Calculated results with some random noise added

{"formula": "monoclinic hafnium dioxide", "sg": "P21/c", "case": "C–H complex (C_O–H_i)", "xc": "approximate HSE", "remark": "C_O–H_i(+7) may not be converged; the host may rearrange around C_O(+6); C_O(+6) may not be converged", "pairing energy for (C_O-H_i)^{+7} formed from C_O^{+6} + H_i^{+1} (positive = bound) [eV]": -1.66}
{"formula": "ordered Hf0.5Zr0.5O2", "sg": "Pc", "case": "F–O complex (F_O–O_i), atomically ordered alloy", "xc": "approximate HSE", "remark": "the host may rearrange around F_O–O_i(+1)", "pairing energy for (F_O-O_i)^{+1} formed from F_O^{+1} + O_i^{0} (positive = bound) [eV]": 0.24}
{"formula": "α-Al2O3", "sg": "R-3c", "case": "C on O's site next to a vacancy of O", "xc": "approximate HSE", "remark": "the host may rearrange around C_O–v_O(-2)", "pairing energy for (C_O-V_O)^{-2} formed from C_O^{-2} + V_O^{0} (positive = bound) [eV]": 0.82}
{"formula": "cubic boron arsenide", "sg": "F-43m", "case": "Be–Si complex (Be_B–Si_As)", "xc": "approximate HSE", "pairing energy for E_F at the VBM (positive = bound) [eV]": 0.11}
{"formula": "beta-gallia", "sg": "C2/m", "case": "Al–N complex (Al_Ga–N_O)", "xc": "approximate HSE", "pairing energy for E_F at the CBM (positive = bound) [eV]": -0.12}
{"formula": "diamond cubic silicon", "sg": "Fd-3m", "case": "Bi–Sn complex (Bi_Si–Sn_Si)", "xc": "approximate HSE", "pairing energy for neutral defects (positive = bound) [eV]": -0.17}
{"formula": "wurtzite GaN", "sg": "P63mc", "case": "Ge on Ga's site next to O on N's site", "xc": "approximate HSE", "pairing energy for (Ge_Ga-O_N)^{+2} formed from Ge_Ga^{+1} + O_N^{+1} (positive = bound) [eV]": -0.87}
{"formula": "hafnon (hafnium orthosilicate)", "case": "Al–La complex (Al_Si–La_Hf)", "xc": "approximate HSE", "remark": "Al_Si–La_Hf can rearrange into a lower defect", "pairing energy for (Al_Si-La_Hf)^{-1} formed from Al_Si^{0} + La_Hf^{-1} (positive = bound) [eV]": 0.1}
{"formula": "tetragonal germanium oxide", "case": "N–vacancy complex (N_O–V_O)", "xc": "approximate HSE", "pairing energy for (N_O-V_O)^{+2} formed from N_O^{0} + V_O^{+2} (positive = bound) [eV]": 0.38}
{"formula": "α-quartz silicon dioxide", "case": "Zr–O complex (Zr_Si–O_i)", "xc": "approximate HSE", "pairing energy for (Zr_Si-O_i)^{+2} formed from Zr_Si^{0} + O_i^{+1} + h⁺ (positive = bound) [eV]": 2.15}
{"formula": "monoclinic zirconium oxide", "sg": "P21/c", "case": "N–Sr complex (N_O–Sr_Zr)", "xc": "approximate HSE", "remark": "N_O–Sr_Zr(0) has rearranged away from the named sites; the host may rearrange around N_O–Sr_Zr(0)", "pairing energy for (N_O-Sr_Zr)^{0} formed from N_O^{+2} + Sr_Zr^{-2} (positive = bound) [eV]": 1.38}
{"formula": "4H-silicon carbide", "sg": "P63mc", "case": "Ge–vacancy complex (Ge_Si–V_Si)", "xc": "approximate HSE", "remark": "Ge_Si–v_Si(0) can rearrange into a lower defect; Ge_Si–v_Si can rearrange into a lower defect; v_Si can rearrange into a lower defect", "pairing energy for E_F at the VBM (positive = bound) [eV]": 0.05}
{"formula": "2H-MoS2", "sg": "P63/mmc", "case": "C on S's site next to Ti on Mo's site", "xc": "approximate HSE", "pairing energy for (C_S-Ti_Mo)^{0} formed from C_S^{0} + Ti_Mo^{0} (positive = bound) [eV]": -0.02}
{"formula": "diamond-cubic Ge", "sg": "Fd-3m", "case": "Sb on Ge's site next to Sb on Ge's site", "xc": "approximate HSE", "pairing energy for (Sb_Ge-Sb_Ge)^{0} formed from Sb_Ge^{+1} + Sb_Ge^{+1} + 2 e⁻ (positive = bound) [eV]": -0.09}
{"formula": "bixbyite indium sesquioxide", "case": "Ga–Sn complex (Ga_In–Sn_In)", "xc": "approximate HSE", "pairing energy for neutral defects (positive = bound) [eV]": -0.54}
{"formula": "wurtzite aluminum nitride", "case": "Ge–Ti complex (Ge_Al–Ti_Al)", "xc": "approximate HSE", "pairing energy for (Ge_Al-Ti_Al)^{+1} formed from Ge_Al^{+1} + Ti_Al^{0} (positive = bound) [eV]": 0.04}